Mg16O32Ti7Zr in C2, no. 5 by ML-r2SCANh => estimated electronic band gap 5.02 eV
alumina in Cmc2_1, no. 36, substitutional Mg impurity at the Al site (Mg_Al) by ML-HSE06 hybrid DFT (remark: further charges may be stable) => E(0/-1) - E_VBM 1.34 eV
Fm-3m LiF(100) on Fm-3m BaTe(100) by ML-r2SCAN+rVV10 with HSE06 band edges => valence band offset (LiF relative to BaTe) -5.38 eV
single-layer Bi2Se3 supported on Cu (111) by ML-r2SCAN+rVV10 with HSE06 band edges (remark: this method failed a lab check) => electron Schottky barrier -0.88 eV
β-AlIn0.25Ga0.75O3/β-Al1.25In0.5Ga0.25O3 on β-Al0.75Ga1.25O3(010) by an ML model of a dielectric-dependent hybrid with spin–orbit coupling (remark: this method failed a lab check) => valence band offset (β-AlIn0.25Ga0.75O3 relative to β-Al1.25In0.5Ga0.25O3) 0.05 eV
platinum, dilute Fe impurity by ML-r2SCAN meta-GGA => solution energy referenced to the solute's elemental chemical potential -1.36 eV
Hf3Zr3Mn2 in C2 by ML-r2SCAN meta-GGA => estimated electronic band gap 0.00 eV
Fe (110) coating on 4H-type SiC (10−10) by ML-r2SCAN+rVV10 with HSE06 band edges => electron Schottky barrier 1.52 eV
C20H18N4NiO6 in P-1, no. 2 by ML-r2SCAN+rVV10 => formation energy per atom -0.28 eV/atom
AlCaGaO4 in Imma, no. 74, (011) surface plane by ML-r2SCAN meta-GGA => γ_surf 0.91 J m⁻²
Y2ScGa3 in Pm-3m, (210) surface by ML-r2SCAN meta-GGA => γ_surf 1.27 J m⁻²
Cs2Mn3O6Rb in Cm, no. 8 by ML-r2SCAN meta-GGA => hole effective mass m_h* 13.1 m0
Fr2TlScF6 in Fm-3m by ML-r2SCAN meta-GGA => conduction-band effective mass 1.42 m0
I5Pt2Tl in Aem2, no. 39 by ML-DD-RSH-CAM with spin-orbit coupling => estimated electronic band gap 1.67 eV
Hf5O8 in C2/m, no. 12 by ML-r2SCAN+U => estimated electronic band gap 0.38 eV
NaI (110) [Fm-3m] grown on CaF2 (111) [Fm-3m] by ML-r2SCAN+rVV10 (remark: this method failed a lab check) => ideal work of separation (W_sep) 0.28 J m⁻²
GeRuTe in Pmn21, (110) surface, from the bulk band edges by ML-r2SCAN meta-GGA => ionization potential 4.86 eV
Br4I2Xe3 in Pmma, no. 51 by ML-r2SCAN+rVV10 => shear modulus 5.5 GPa
amorphous 47.7Al2O3·46.2HfO2·6.2Ta2O5 by ML-r2SCAN+rVV10 (remark: a learned potential made the glass) => Young's modulus 151 GPa
CuZnGaGe3Te3 in C2/m by ML-r2SCAN+rVV10 => bulk modulus B_0 53 GPa
bilayer of PdTeBr2 by ML-r2SCAN+rVV10 (remark: this method failed a lab check) => work of adhesion (W_ad) 0.294 J m⁻²
CaGeZr in Pnma, no. 62, (001) surface plane by ML-r2SCAN meta-GGA => γ_surf 0.99 J m⁻²
amorphous 54ZnO·26WO3·16SiO2·4MgO by ML-r2SCAN+rVV10 (remark: a learned potential made the glass) => dens. 5.33 g/cm³
CdLi2SnTe4 in I-42m, no. 121 by ML-r2SCAN meta-GGA => clamped-ion permittivity ε_∞ computed with the r2SCAN functional 6.95
AlBiLa2 in Cmcm, no. 63 by ML-r2SCAN meta-GGA => shear modulus 27.3 GPa
F7LiSb2 in Pnma, no. 62, Sb vacancy defect (Vac_Sb) by ML-r2SCAN with HSE06 band edges (remark: further charges may be stable) => E(0/-1) - E_VBM 1.79 eV
As(OH)2Cl·2H2O in C2/c, no. 15 by ML-r2SCAN+rVV10 => bulk modulus B_0 20.0 GPa
CoPt2 in R-3m, no. 166 by ML-r2SCAN meta-GGA => shear modulus 88 GPa
O9Ra2SrTi3 in Cmm2, no. 35, O vacancy defect (Vac_O), Δμ at the growth limit of lowest defect ΔH_f by ML-r2SCAN with HSE06 band edges (remark: further charges may be stable) => defect formation enthalpy with the Fermi energy at midgap -2.65 eV
LiSe4YZn2 in I-42m, no. 121 by ML-G0W0 with spin-orbit coupling => estimated electronic band gap 3.15 eV
In0.75Ga0.25As/Al0.25Ga0.75As on InP(001) by ML-HSE06 with spin–orbit coupling (remark: this method failed a lab check) => conduction band offset (Al0.25Ga0.75As relative to In0.75Ga0.25As) 0.54 eV
SrCl2 (111) [Fm-3m] grown on AgLaOS (001) [P4/nmm] by ML-r2SCAN+rVV10 (remark: this method failed a lab check) => ideal work of separation (W_sep) 0.50 J m⁻²